Neural-network predictions for real and hypothetical materials (not first-principles results)

Calculations on GaSeF (P3m1, No. 156) with ML-r²SCAN+rVV10 yield a basal-plane hole effective mass of 0.81 m₀. With ML-r²SCAN, we obtain for GaRuMo (I4mm, No. 107) a fraction of daylight transmitted by a 10-nm-thick film of 13.6 %. With ML-r²SCAN+rVV10, we obtain for InAs (110) grown on Cu₂ZnSnS₄ (100) a shortest nearest-neighbour distance across the interface of 2.32 Å. Calculations on ScCd₂H₈Br₉N₂ (P2/m, No. 10) with ML-r²SCAN+rVV10 shifted to the HSE06 gap yield a RI at 589 nm of 1.90.